| crystal | space group | theory | remark | result |
|---|---|---|---|---|
| CRh4In3 | I4/mmm | ML-DFT-r2SCAN | - | bulk modulus K 187 GPa |
| rhombohedral NaRhO₂(0001) on hexagonal molybdenum ditelluride (0001) | - | ML-r2SCAN+rVV10 | this method failed a lab check | interface separation energy 0.6 J m⁻² |
| potassium in tantalum at 550 K | - | ML-DFT-r2SCAN | - | ΔG_seg (bulk → GB) -1.8 eV |
| monoclinic Na₄Li₄Ta₃Ti₃Te₁₂ | Pm, no. 6 | ML-DFT-r2SCAN | - | enthalpy of formation -0.9 eV per atom |